Wherever a method is named below, the value is a machine-learned estimate of what it would give, not a calculation or measurement. Some random noise has been added.

We consider a complex of the Si_O substitutional defect and Si on the O sublattice at nearest-neighbour separation in rutile SnO2, for which the ML-HSE06 pair stabilization energy (energy saved by combining two neutral defects into a neutral complex) is -1.8 eV.
This section concerns As at a site normally held by P adjacent to C at a site normally held by P in zinc-blende InP (remark: all defects neutral), whose defect-pair binding energy in ML-HSE06 is about 0.30 eV.
For interstitial Zr in the first coordination shell of the In_Ti substitutional defect in TiO2 (I41/amd), we find the ML-HSE06 binding energy (drop in energy from two distant neutral defects to one neutral pair) to be 4.1 eV.
The value we adopt for the ML-HSE06 pair binding energy (neutral charge states, negative if unbound) of the As_O substitutional defect in the first coordination shell of the N_O substitutional defect in Ga2O3 (C2/m) is 0.3 eV.
Next is a defect pair in Al2O3 (C2/m) with a single Zn interstitial next to a single Br atom replacing O, where ML-HSE06 puts the defect binding energy (pair and separate parts all uncharged, positive means bound) at -1.5 eV.
The value we adopt for the ML-HSE06 neutral binding energy (referenced to the two isolated neutral defects, positive if pairing is favoured) of Li occupying one Te site and Bi substituting for Te in adjacent positions in the monolayer MoTe2 lattice is 0.8 eV.
For the C interstitial and Pd at an interstitial site side by side in Hf0.5Zr0.5O2 in hafnia's polar orthorhombic form, with Hf and Zr in alternate (001) planes (remark: all defects neutral), the pairwise binding energy at the ML-HSE06 level of theory is 4.0 eV.
Based on ML-HSE06, the pairing energy (isolated neutral defects minus neutral pair, positive if bound) for the N-on-S substitution as a nearest neighbour of a single S vacancy in monolayer MoS2 is estimated at 1.7 eV.
This section concerns CeO2 containing the V_O defect and a single F interstitial as nearest neighbours, whose association energy (energy released on pairing, with all species neutral) in ML-HSE06 is 4.30 eV.
For reference, the ML-HSE06 neutral complex binding energy for Co on the Y sublattice adjacent to a single Ti atom replacing Y in bixbyite Y2O3 is about 0.88 eV.
In this work, the association energy (energy released on pairing, with all species neutral) for Zr occupying one In site immediately neighbouring the As monovacancy in In0.5Ga0.5As, with In and Ga in alternate (001) planes (the real alloy is mostly random) at the ML-HSE06 level is 0.05 eV.
If you need the binding energy for Al at an interstitial site next to the Ni_i defect in bulk hexagonal BN (remark: all defects neutral), ML-HSE06 gives 2.6 eV.
